Surrogate-model predictions

Q: What does estimated r2SCAN+rVV10 give for Cu (110) with a W2C (101) overlayer?
A: The work of separation is 4.1 J m-2.

Q: What does estimated r2SCAN+rVV10 give for Pd3Sn (100) with a Pt (100) overlayer?
A: The work of separation is 4.5 J m-2.